Estimates for ideal, clean interfaces

With estimated r2SCAN+rVV10, we obtain for Ibam V6Si5 (010) on a P4/mmm PdHg (101) substrate a work per unit area to separate the interface into two free surfaces of 2.77 J/m². With estimated r2SCAN+rVV10, we obtain for P-6m2 MoP (0001) on a P63/mmc GaS (0001) substrate (remark: this method failed a lab check: work of separation) a work per unit area to separate the interface into two free surfaces of 1.3 J/m². Calculations on I4/mmm Y2BiO2(001) on P63/mcm Ti5Si3(10-10) with estimated r2SCAN+rVV10 yield a work per unit area to separate the interface into two free surfaces of 2.52 J/m². With estimated r2SCAN+rVV10, we obtain for C2/m Nb6C5(021) on Fm-3m Au(110) a work per unit area to separate the interface into two free surfaces of 2.76 J/m². With estimated r2SCAN+rVV10, we obtain for Fm-3m PrH2(111) on F-43m SiGe(110) (remark: this method failed a lab check: work of separation) a work per unit area to separate the interface into two free surfaces of 1.8 J/m². Calculations on P63/mmc Ti2AlC(0001) on Fm-3m Mg2Sn(111) with estimated r2SCAN+rVV10 (remark: this method failed a lab check: work of separation) yield a work per unit area to separate the interface into two free surfaces of 2.21 J/m². Calculations on P63/mmc RhTe(10-11) on Fm-3m Au(111) with estimated r2SCAN+rVV10 yield a work per unit area to separate the interface into two free surfaces of 1.81 J/m². Calculations on R-3m MoB2 (01-12) on a Cmcm CaAg (010) substrate with estimated r2SCAN+rVV10 yield a work per unit area to separate the interface into two free surfaces of 2.19 J/m². Calculations on P6222 NbGe2 (0001) on a F-43m InAs (110) substrate with estimated r2SCAN+rVV10 (remark: this method failed a lab check: work of separation) yield a work per unit area to separate the interface into two free surfaces of 1.32 J/m². With estimated r2SCAN+rVV10, we obtain for P63/mcm Ti5Si3(10-10) on Cmcm TaB(001) a work per unit area to separate the interface into two free surfaces of 4.57 J/m². Calculations on Fm-3m Ag (100) on a Fm-3m YP (100) substrate with estimated r2SCAN+rVV10 yield a work per unit area to separate the interface into two free surfaces of 1.37 J/m². Calculations on Pnnm NiSb2 (101) on an Im-3m Li (100) substrate with estimated r2SCAN+rVV10 yield a work per unit area to separate the interface into two free surfaces of 1.83 J/m². Calculations on Fm-3m Ca (111) on a R-3m NaHoS2 (0001) substrate with estimated r2SCAN+rVV10 (remark: this method failed a lab check: work of separation) yield a work per unit area to separate the interface into two free surfaces of 1.11 J/m². Calculations on P63/mmc Dy (0001) on a P4/mmm TiAl (001) substrate with estimated r2SCAN+rVV10 yield a work per unit area to separate the interface into two free surfaces of 3.13 J/m². With estimated r2SCAN+rVV10, we obtain for R32 Ni3S2 (10-11) on a Pm-3m CuAu3 (111) substrate a work per unit area to separate the interface into two free surfaces of 1.45 J/m². Calculations on Im-3m K(110) on P4/nmm Ta2Se(001) with estimated r2SCAN+rVV10 yield a work per unit area to separate the interface into two free surfaces of 0.63 J/m². Calculations on Pm-3m HoRh(110) on Pm-3m Ni3Ge(111) with estimated r2SCAN+rVV10 yield a work per unit area to separate the interface into two free surfaces of 3.18 J/m². Calculations on P63/mmc La (0001) on a Cmcm Nb2B3 (010) substrate with estimated r2SCAN+rVV10 yield a work per unit area to separate the interface into two free surfaces of 2.97 J/m². With estimated r2SCAN+rVV10, we obtain for P4/mmm MnGa (001) on a Fm-3m ScN (100) substrate (remark: this method failed a lab check: work of separation) a work per unit area to separate the interface into two free surfaces of 2.06 J/m². With estimated r2SCAN+rVV10, we obtain for Fm-3m PrH2(111) on Cmcm ZrTe5(010) a work per unit area to separate the interface into two free surfaces of 1.04 J/m². With estimated r2SCAN+rVV10, we obtain for rutile-type GeO2 (110) covered by Ir (111) (remark: this method failed a lab check: a work of adhesion's change between two substrates) a reversible work per unit area to separate the interface into two free surfaces of 1.25 J/m². With estimated r2SCAN+rVV10, we obtain for I4/mcm W5Si3 (110) on a Pm-3m FeCo (110) substrate a work per unit area to separate the interface into two free surfaces of 4.53 J/m². Calculations on P42/mnm Bi2MgO6(110) on Pm-3m TlBr(110) with estimated r2SCAN+rVV10 yield a work per unit area to separate the interface into two free surfaces of 0.78 J/m². Calculations on P-3m1 CaMg2N2 (10-11) on a P-6m2 InSe (0001) substrate with estimated r2SCAN+rVV10 yield a work per unit area to separate the interface into two free surfaces of 0.44 J/m². With estimated r2SCAN+rVV10, we obtain for Pnnm FeAs2(010) on R-3c InF3(01-12) a work per unit area to separate the interface into two free surfaces of 0.98 J/m². With estimated r2SCAN+rVV10, we obtain for P6222 NbGe2 (0001) on a R-3m RbSmS2 (0001) substrate (remark: this method failed a lab check: work of separation) a work per unit area to separate the interface into two free surfaces of 0.3 J/m². Calculations on Pm-3m YZn(110) on I4/mcm BaTe2(112) with estimated r2SCAN+rVV10 (remark: this method failed a lab check: work of separation) yield a work per unit area to separate the interface into two free surfaces of 1.6 J/m². Calculations on Pnma PdGe(011) on I4/mcm Ir3Si(001) with estimated r2SCAN+rVV10 yield a work per unit area to separate the interface into two free surfaces of 3.3 J/m². With estimated r2SCAN+rVV10, we obtain for Pmn21 AgCd2GaS4 (100) on a F-43m ScAuSn (110) substrate a work per unit area to separate the interface into two free surfaces of 1.46 J/m². With estimated r2SCAN+rVV10, we obtain for P-3m1 Ti2O(0001) on I41md NbAs(001) a work per unit area to separate the interface into two free surfaces of 4.7 J/m². Calculations on Pm-3m HoTl(111) on Fd-3m ZrMo2(111) with estimated r2SCAN+rVV10 yield a work per unit area to separate the interface into two free surfaces of 3.77 J/m². Calculations on Fm-3m PtSn2 (111) on a Pnma PtSi (101) substrate with estimated r2SCAN+rVV10 yield a work per unit area to separate the interface into two free surfaces of 1.77 J/m².